Q: What does ML-r²SCAN give for cubic PaGe3 in Pm-3m?
A: The estimated E_gap is 0.0 eV.

Task: estimate the ML-HSE result for the (22-3) surface of monoclinic Bi2Mn4Te5Se2 in Cc (from the bulk band edges).
Answer: VBM depth below vacuum 5.3 eV

Task: estimate the ML-r2SCAN+rVV10 result for LiCaAs in P-62m.
Answer: isotropic average of the lattice thermal conductivity tensor at 300 K without isotopic disorder (phonon Boltzmann equation, r2SCAN meta-GGA) 6 W/mK

Q: What does ML-r2SCAN+rVV10 give for TiAl(101) on ZnWO4(010) (wolframite structure) (remark: this method failed a lab check)?
A: The ideal work of separation (W_sep) is 1.7 J/m^2.

Task: estimate the ML-r²SCAN result for La3Al2Cd3In in I-42m.
Answer: electrical resistivity at 300 K 83 μΩ-cm

Q: What does ML-r²SCAN give for the (001) surface of LiB3O3N2 in Pnma?
A: The VBM depth below vacuum is 5.9 eV.

Task: estimate the ML-r²SCAN result for the (210) surface of cubic AlZr3N in Pm-3m.
Answer: work function 3.5 eV

Q: What does ML-r2SCAN+rVV10 give for MgSiN2 (100) covered by Bi2TeO6 (110) (remark: this method failed a lab check)?
A: The separation work is 2.8 J/m^2.

Task: estimate the ML-r2SCAN+D3 result for amorphous As42Ge29Sb5Se13Si11 (remark: a learned potential made the glass).
Answer: per-atom formation energy 0.0 eV per atom

Q: What does ML-r2SCAN with HSE06 band edges give for the Nb3Pb–AlGaN2 (000-1) interface (remark: this method failed a lab check)?
A: The n-type Schottky barrier height is 1.9 eV.

Task: estimate the ML-HSE result for NbO2F in Ima2.
Answer: high-frequency relative permittivity 4.0

Q: What does ML-r2SCAN with HSE06 band edges give for a Cl(O) center in orthorhombic Ag2ZrSe2O6F2 in Cmce (remark: further charges may be stable)?
A: The (1+/0) CTL above the VBM is 1.5 eV.

Task: estimate the ML-r2SCAN with HSE06's shift result for amorphous In0.54Ti0.28W0.18O1.91 (remark: a learned potential made the glass; this method failed a lab check).
Answer: estimated band gap energy by the Tauc method 3.8 eV

Task: estimate the ML-r²SCAN result for cubic Rh4NiMgO8 in Fd-3m.
Answer: ε(0) 10

Q: What does an ML model of a dielectric-dependent hybrid + spin-orbit coupling give for the β-Ga2O3/β-(Al0.75Ga0.25)2O3 interface, strained to β-Al0.75In0.5Ga0.75O3 (001) (remark: this method failed a lab check)?
A: The ΔE_v (β-Ga2O3 relative to β-Al1.5Ga0.5O3) is 0.3 eV.

Task: estimate the ML-r2SCAN+rVV10 with HSE06 band edges result for Sr(111) on YAlO3(100) (orthorhombic perovskite structure).
Answer: n-type Schottky barrier height 2.2 eV